Estimates, from a fitted model

Columns: ML-estimated Vickers hardness H_V [gigapascals]; ML-estimated Debye temperature [K]; ML-estimated atomic volume [Å³]
Cl1 Rh3 Sm1: 3.40 243 18.0
Al3 C3 Dy2 Mo4: 6.4 430 14.9
O4 Sc1 Ta2: 14.6 446 12.0
Al9 C10 Yb3 Zr1: 12.3 574 12.4
As2LaO2: 4.54 311 18.5
Au1 Sc4: 2.39 276 22
BiH0.06I2.94: 0.66 104 42
Mo3.57Ir0.43: 6.8 416 15.4
C6 Rh8 Sr3: 8.1 362 14.4
Ga3 Nd1 O1: 4.38 291 17.6
CaP2C2O2: 4.57 360 15.2
Hf1 Sn1 Y1: 3.19 247 25
Mg5Ge2P6: 5.00 413 21
Pt6Rh6Sm: 2.88 325 15.5
ZrAl12C10: 11.7 777 11.5
C1 Nd1 Ni3 (No. 221): 5.5 299 13.1
Ba4 O1 Zn2: 1.54 139 36
Er2 Li2 Ru1: 1.23 200 22
Co1 Cu1 Fe1 Ga5 Mn1 Ni1: 4.66 338 13.1
F6 K2 O3 Sb2: 1.58 268 15.7
B18 C1 Fe1 Sn4: 17.2 694 10.1
Ca1 Pb2: 0.76 144 30
Ga1 Hf1 Ni1: 8.1 342 15.4
Ga0.89B1.2O0.8: 12.2 539 11.6
As2 O6 Sr1: 5.4 492 12.4
Mn1 Nb2 Ni1 Sn2: 5.9 334 18.3
GaFe2: 4.30 394 12.5
Au3 Cu1 Hf5: 4.49 239 18.9
Gd2 Ir2 O9 Zn2: 8.4 356 12.3
Pd6As5: 3.83 229 16.5
EuLuKS3: 2.10 247 26
Fe1 Mn6 Sn6: 4.23 315 17.6